# ML estimates for possibly hypothetical materials

[ML-DFT-r2SCAN] Pb₃Zr–a-ZrO₂ interface (remark: a learned potential made the glass): ideal work of separation with unrelaxed surfaces = 1.1 J/m²